# Estimates from a network trained on simulations for real and hypothetical materials

[ML-r2SCAN, from the Fermi surface] Sc6Ni16Ge7 (Fm-3m): ⟨ωp⟩ = 2.23 eV
[ML-r2SCAN+rVV10 with HSE06 band edges] nickel disilicide (111)–single-layer hafnium diselenide interface (remark: this method failed a lab check): electron Schottky barrier = 0.28 eV
[ML-r2SCAN with HSE06 band edges] gallium nitride (101̄0)–barium interface (remark: this method failed a lab check): electron Schottky barrier = 0.92 eV
[ML-r2SCAN+rVV10] Ra5Ta4O15 (I-4c2): formation energy from the elements = -3.28 eV/atom
[ML-r2SCAN with HSE06 band edges] AlGaAs₂(001)–nickel diarsenide interface (remark: this method failed a lab check): electron Schottky barrier = 1.11 eV
[ML-r²SCAN] AlZnTa(110) (Imma): E_vac − EF = 4.40 eV
[ML-r²SCAN] amorphous Ni66N28Ti6 (remark: a learned potential made the glass): formation energy E_f = -0.01 eV/atom
[ML-r2SCAN+rVV10] amorphous GeSiSb (atomic ratio Ge:Si:Sb = 41:31:28) (remark: a learned potential made the glass): formation energy E_f = 0.20 eV/atom